ML estimates

With ML-r2SCAN+rVV10, we obtain for K4BaV2S8 (P21) an electron band mass of 4.3 m₀.

Calculations on PbZrO3 (Cm) with ML-DFT-r2SCAN yield an electron band mass of 0.42 m₀.

Calculations on triclinic C24H24MnP2O8 (#2) with ML-r2SCAN+rVV10 yield an electron band mass of 6.3 m₀.

Calculations on trigonal K14Cd2O9 (#147) with ML-DFT-r2SCAN yield an electron band mass of 0.46 m₀.

Calculations on orthorhombic K2BiO3 (#65) with ML-r2SCAN+U yield an electron band mass of 0.73 m₀.

Calculations on monoclinic Sr2OS (#8) with ML-DFT-r2SCAN yield an electron band mass of 0.48 m₀.

Calculations on triclinic Cu2CoMn3(TaO4)6 (#1) with ML-r2SCAN+U yield an electron band mass of 6.8 m₀.

With ML-DFT-r2SCAN, we obtain for Ba2SiO3Br2 (I4/m) an electron band mass of 0.44 m₀.

Calculations on CaCuScSe3 (P21/m) with ML-DFT-r2SCAN yield an electron band mass of 0.54 m₀.

Calculations on orthorhombic GeSeCl2 (#52) with ML-r2SCAN+rVV10 yield an electron band mass of 0.77 m₀.

With ML-DFT-r2SCAN, we obtain for triclinic Sr3Ga3N5 (#2) an electron band mass of 0.249 m₀.

With ML-r2SCAN+U, we obtain for trigonal BaHf4P4O20 (#156) an electron band mass of 5.6 m₀.